Machine-learning estimates, not calculations

Crystal  Theory  Remark  Work of interfacial separation [J/m^2]
barium zirconate (100)/barium orthoplumbate (001) junction  ML-r²SCAN+rVV10  -  2.67
sodium fluoride (100)/calcium molybdate (001) junction  ML-r²SCAN+rVV10  -  0.37
Pnma MoGe2(101) on Cmc21 Ge2ON2(110)  ML-r²SCAN+rVV10  this method failed a lab check: work of separation  1.86
F-43m BN(110) on Pnma Sr3SiO(100)  ML-r²SCAN+rVV10  -  1.08